Properties predicted by machine learning for possibly hypothetical materials.

Formula; Symmetry; Case; Functional; Remark; Result
CaMnSiO₄; R3̄; neutral missing O atom (V_O), O-rich; ML-r²SCAN+U; -; E_form 5.9 eV
amorphous Ge50Ti34Y16 oxynitride with 20% N; -; -; ML-DFT-HSE06; a learned potential made the glass; predicted bandgap energy with band tails included 3.5 eV
Au₂Ge₃; P6₃/mmc; -; ML-DFT-r2SCAN; -; enthalpy of formation 0.1 eV per atom
melt-quenched amorphous P₂O₅-Al₂O₃-B₂O₃ (40 mol% Al₂O₃ and 7 mol% B₂O₃, balance P₂O₅); -; -; ML-r²SCAN with HSE06's shift; "a learned potential made the glass; this method failed a lab check"; predicted optical band gap (Tauc) 7.3 eV
KAlAs2S5; P1; -; ML-DFT-r2SCAN; without LO-TO splitting; highest-frequency Γ mode without LO–TO splitting 470 cm⁻¹
AgAlSSe; Cc; -; ML-DFT-HSE06; -; high-frequency dielectric constant ε_∞ 5.4
Co₂Si; Pnma; -; ML-DFT-r2SCAN; -; predicted energy band gap 0.0 eV
B3Be17; R-3; -; ML-DFT-HSE06; -; predicted energy band gap 0.0 eV
LaV₂BiO₈; Pnna; -; ML-DFT-r2SCAN; -; m_e* 3 m_0
cubic AlSb (100) contacted by tetragonal Nb₅Se₄ (110), fit 2; -; -; ML-r²SCAN+rVV10 with HSE06 band edges; this method failed a lab check; barrier height Φ_Bn 1.1 eV
TlLaTe₂; P6₃/mmc; -; ML-r²SCAN+rVV10; -; predicted energy band gap 1.2 eV
melt-quenched amorphous Ga₂O₃-Y₂O₃-BaO-GeO₂ (25 mol% Y₂O₃, 18.3 mol% BaO and 15 mol% GeO₂, balance Ga₂O₃); -; -; ML-r²SCAN+rVV10; a learned potential made the glass; Young's modulus 90 GPa
La3Sn7 on Si(001), with segregated La; -; -; ML-r²SCAN with HSE06 band edges; this method failed a lab check; barrier height Φ_Bn 0.2 eV
Sc₂Cu₄SnAg; P4/mmm; (112)-oriented surface; ML-DFT-r2SCAN; -; surface formation energy 1.3 J/m²
film of PdSn₄ on GaP (110); -; -; ML-DFT-r2SCAN; -; interface energy 0.7 J/m²
Pd(CO₃)₂; P2₁/c; V_Pd migration, ion charge: 2, path: the easiest; ML-r²SCAN+rVV10 on a learned potential's paths; -; diffusion barrier 2.2 eV
Au3W on amorphous Al2O3; -; -; ML-DFT-r2SCAN; "a learned potential made the glass; this method failed a lab check"; EWF 4.7 eV
Ti₂Se; P4/nmm; -; ML-DFT-HSE06; -; predicted energy band gap 0.0 eV
Ba₃Te₂O₉; P6₃/mmc; N substituting for O (N_O); ML-r²SCAN with HSE06 band edges; further charges may be stable; (0/-1) defect level above the top of the valence band 2.3 eV
tetragonal AuBr (001)/trigonal CaMg₂As₂ (0001) heterointerface; -; -; ML-r²SCAN+rVV10 with HSE06 band edges; -; valence band offset E_v(film) − E_v(substrate) -1.7 eV
AuScSnSe₃; Cmcm; -; ML-DFT-r2SCAN; -; m_h* 0.4 m_0
Sr₁₆Ge₁₆O₄₇S; I4/mmm; -; ML-DFT-r2SCAN; -; m_e* 0.24 m_0
AgScSnSe₄; I4̄; Ag interstitial (Agᵢ); an ML model of the study of a defect (r²SCAN, against HSE06's band edges); further charges may be stable; E_form (mid-gap Fermi level, growth conditions favoring the defect) 0.4 eV
melt-quenched amorphous ZrO₂-ZnO-GeO₂ (18 mol% ZnO and 10 mol% GeO₂, balance ZrO₂); -; -; ML-r²SCAN+rVV10; a learned potential made the glass; Young's modulus 127 GPa